Estimated by a model fitted to DFT

Calculations on H_Si with a neighbouring V_Si in NiSi2 [Fm-3m] (fluorite-type) with surrogate r2SCAN yield a migration barrier of 1.29 eV. Calculations on Ag replacing a C atom next to an extra, interstitial Si atom in 4H-SiC with ML-HSE06 (remark: shallow levels aren't counted) yield a transition level above valence band (+3/+2) of 0 eV. With ML-estimated HSE06, we obtain for substitutional Na on the Ge sublattice diffusing with a Ge vacancy in charge state +1 in germanium a migration barrier of 1.58 eV. Calculations on a single F interstitial adjacent to one Ti atom in place of a host Zn atom in InGaZnO4 [P2/m] (an ordered alloy) with surrogate HSE06 yield an equilibrium binding energy at the valence band's top of -0.25 eV. With ML-HSE06, we obtain for the Mn_Hf-W_Hf pair in o-HfO2 [Pca21] a reaction energy gain for Mn_Hf(-2) + W_Hf(-1) → Mn_Hf–W_Hf(-3) of 0.15 eV. Calculations on Mo_i^+2 in InP (zinc-blende) with ML-HSE06 yield a diffusion barrier of 1.35 eV. Calculations on a complex of the N vacancy and a vacancy on the N site in wurtzite GaN [P63mc] with ML-HSE06 (remark: shallow levels aren't counted) yield a thermodynamic +2/+1 level above the valence band of 2.4 eV. Calculations on the 1NN complex of Be at a site normally held by Al with Cl on the N sublattice in wurtzite AlN with ML-predicted HSE06 yield a binding energy evaluated at the conduction band's bottom of 1.17 eV. Calculations on a vacancy of In next to interstitial Mn in bixbyite In2O3 with surrogate HSE06 (remark: shallow levels aren't counted) yield a +1/0 ionization level above the VBM of 1.95 eV. Calculations on F at an interstitial site paired with the Be-on-Ga substitution at nearest-neighbour distance in zinc-blende GaP with surrogate HSE06 (remark: shallow levels aren't counted) yield a thermodynamic 0/-2 level above the valence band of 1.08 eV. Calculations on Ga substituting Ti and migrating via a Ti vacancy in TiC [Fm-3m] (rock-salt) with ML-predicted r2SCAN yield a migration enthalpy of 5.13 eV. Calculations on substitutional Mg on the Ge site adjacent to substitutional Sn on the Ge site in SiGe, ordered as zinc blende (the real alloy is random) with estimated HSE06 yield a E_B (neutral) of 0.24 eV. With surrogate HSE06, we obtain for the K_i defect with N substituting for O as its nearest neighbour in monoclinic ZrO2 [P21/c] a binding energy (positive if they attract) (N_O(-1) + K_i(+1) → N_O–K_i(0)) of 0.36 eV. Calculations on Na on the Al sublattice with Nb substituting for Al as its nearest neighbour in sapphire (Al2O3) with ML-estimated HSE06 yield a complex binding energy for total charge +1 of 1.38 eV. With ML-HSE06, we obtain for a complex of a Ca atom occupying an Y site and Fe on the Y site in cubic Y2O3 [Ia-3] (remark: shallow levels aren't counted) a (-1/-2) level measured from the valence band maximum of 3.41 eV. Calculations on O_Ni with a neighbouring V_Ni in NiSi (orthorhombic) with estimated r2SCAN yield a migration barrier of 2.12 eV.